Estimates, from a fitted model

For each compound: ML-estimated forbidden gap [electron volts]; ML-estimated melting point [K]; ML-estimated θ_D [K]
Sr$_5$(Ga$_2$Se$_5$)$_2$ 2.3 1268 210
As$_2$W$_2$SO$_{10}$ 3.0 903 285
Zn$_{0.78}$Cu$_{0.22}$Se 1.9 1518 254
CeCd$_3$As$_3$ 0.39 1271 221
Rb$_2$LiC$_3$Se$_3$O$_9$F$_9$ 5.3 501 216
As$_{0.17}$P$_{0.83}$ (Cmce, orthorhombic) 0.18 922 279
La$_{0.5}$Y$_{0.5}$Cu$_{0.4}$Te$_2$ 0.51 1467 206
SnZnS3 2.3 1061 239
FeBi$_{0.95}$Sb$_{0.05}$Se$_3$O$_9$ 2.5 910 279
NbTlAl$_2$O$_6$ 3.8 1611 410
KTa2AsSe10 1.4 954 156
Al$_{0.64}$In$_{0.1222}$C$_{0.0078}$Ga$_{0.23}$N 4.2 2159 709
Ge$_{0.75}$Si$_{0.25}$O$_2$ 5.7 1364 429
La$_2$S$_4$MoO$_{14}$ 3.5 917 314
RbK2BiCl6 3.3 796 163
YbMoO$_4$Cl 3.2 1500 294
Sn$_{0.58}$Ge$_{0.42}$Se 1.0 881 193
MnW$_{0.2}$Mo$_{0.8}$O$_4$ 2.6 1419 362
Ge2Hg6O7 2.2 894 187
Co$_2$Cu$_2$O$_3$ 2.1 1574 351
GdKO$_2$ (R$\bar{3}$m, rhombohedral) 5.3 2121 374
Ag0.04Na0.96H 3.9 701 452
BiSCl$_{0.7}$I$_{0.3}$ 1.7 823 154
Fe$_{0.153}$Mg$_{0.017}$ZrSe$_2$ 0.54 1602 233